Estimates, from a fitted model

Columns: ML-estimated bulk modulus [GPa]; ML-estimated melting temperature [K]; ML-estimated highest zone-center phonon frequency [cm⁻¹]; ML-estimated atomic volume [Å^3]; ML-estimated thermal conductivity [W/(cm K)]
P2Pt3S8 19.3 920 670 22.7 0.040
Tl2Zn3S4 (thallium zinc sulfide) 39.8 1200 350 22.5 0.012
GdSb12Au4 71 910 180 26.2 0.018
Cd3Ga2Co4Se12 (cadmium gallium cobalt selenide) 48.6 1100 290 22.7 0.014
CsGaF6 17.9 570 610 16.55 0.016
CS 4.15 220 1500 24.1 0.071
Zr3Cu8Rh4S20 (zirconium copper rhodium sulfide) 84 1300 400 17.75 0.018
BrH4NO6P4 (P6/mmm) 18.6 500 2600 13.41 0.020